Task: estimate the ML-r2SCAN+rVV10 result for Fm-3m YSe(100) on P4/nmm BaHBr(001) (remark: this method failed a lab check).
Answer: separation work 0.37 J m⁻²

Q: What does ML-r2SCAN+rVV10 give for a film of cubic K2PtCl6(110) on columbite-type CaNb2O6(110) (remark: this method failed a lab check)?
A: The separation work is 0.40 J m⁻².

Q: What does ML-r2SCAN+rVV10 give for a film of cubic pyrochlore Ca2Ta2O7(100) on rhombohedral RbSmSe2(0001) (remark: this method failed a lab check)?
A: The separation work is 0.91 J m⁻².

Q: What does ML-r2SCAN+rVV10 give for I4/mmm VNi3(112) on Pnma YAlO3(100), fit 2 (remark: this method failed a lab check)?
A: The separation work is 2.03 J m⁻².

Q: What does ML-r2SCAN+rVV10 give for a film of α-CaF2(110) on cubic SrSe(100) (remark: this method failed a lab check)?
A: The separation work is 0.53 J m⁻².

Q: What does ML-r2SCAN+rVV10 give for a film of cubic Fe(100) on fcc Cu(100) (remark: this method failed a lab check)?
A: The separation work is 3.25 J m⁻².

Q: What does ML-r2SCAN+rVV10 give for Pmc21 ScAlN2(010) [wurtzite (10-10)] on Fd-3m Gd2Ti2O7(100) (remark: this method failed a lab check)?
A: The separation work is 1.87 J m⁻².

Task: estimate the ML-r2SCAN+rVV10 result for a film of hexagonal Tm(0001) on cubic SiGe(110) (remark: this method failed a lab check).
Answer: separation work 3.15 J m⁻²